Estimates, from a fitted model

Each compound, then its ML-estimated highest phonon frequency ω_max [cm⁻¹]
LaHO2 = 2600
Cd2.8Hg0.2P2 = 300
LiBiTe2 = 200
Ca2Ti2CdSnO9 = 770
Cs1 Hg3 O8 Te1 Tm1 = 750
Al3 Eu1 La4 O12 = 750
Ca1 Sc2 Te4 = 250
Na0.33V1.06Cr0.94O5 = 1000